| Formula | Space group | System | Theory | Remark | Result |
|---|---|---|---|---|---|
| orthorhombic CoCeRbS₃ | #63 | - | ML-r²SCAN+rVV10 | - | estimated band-gap energy 0.18 eV |
| Im-3m Li(100) on Cmcm ScSi(001), fit 3 | - | - | ML-r²SCAN+rVV10 | this method failed a lab check | W_sep 1.44 J m⁻² |
| monoclinic ordered Ba₁.₅Sr₁.₅O | #12 | - | ML-r²SCAN | - | estimated band-gap energy 0.00 eV |
| Rb2CaZnAs2 | P-4m2 | - | ML-r²SCAN+rVV10 | - | hole effective mass mh* 1.24 m0 |
| tetragonal Tl₂LuO₄Cl | #123 | - | ML-r²SCAN | - | hole effective mass mh* 1.29 m0 |
| TbMg(110) (Pm3̄m)/CuInS₂(101) (I4̄2d) | - | - | ML-r²SCAN+rVV10 | this method failed a lab check | W_sep 2.50 J m⁻² |
| rhombohedral TiZnO₃ | #148 | substitutional N on the O site, in the growth that favours it most | ML-r²SCAN with HSE06 band edges | further charges may be stable | formation energy with the Fermi level at midgap 2.14 eV |
| β-Al₀.₅In₀.₂₅Ga₁.₂₅O₃–β-AlInₓGa₁₋ₓO₃ (x = 0.5) heterointerface (substrate: β-In₀.₂₅Ga₁.₇₅O₃(2̄01)) | - | - | an ML model of a dielectric-dependent hybrid + spin-orbit coupling | this method failed a lab check | valence-band edge of β-Al₀.₅In₀.₂₅Ga₁.₂₅O₃ above that of β-AlIn₀.₅Ga₀.₅O₃ -0.01 eV |